Estimates, from a fitted model

ML-estimated lattice constant a [ångströms]:
TaEuNaCsO5 [P4/nmm] is 5.94
Ba1.724H2.447O0.03Cl0.97 [P-3m1] is 4.49
GdPt3La [P4/nmm] is 5.79
ZrAs0.636P0.954Se0.39 [P4/nmm] is 3.75
Cr4InAgSe8 [F-43m] is 10.6
Sn4Ba [I4/mmm] is 5.03
Hf3Tb2Si4 [P41212] is 6.6
Eu2O2(CN2) [P-3m1] is 4.30
Ni6Co6C [Fd-3m] is 9.3
Ba0.24La0.76FeO2.9 [Pm-3m] is 4.37
ReAg13O6 [Fm-3c] is 10.2
EuSiBO5 [P31] is 8.1
Sb4Pd3Se3 [I-43d] is 7.6
HoGePt [P-62m] is 6.8
Fe3TaNaO6 [R-3c] is 6.07
Li0.1176Ti4.952Si2.88Pt0.0504 [P63/mcm] is 7.8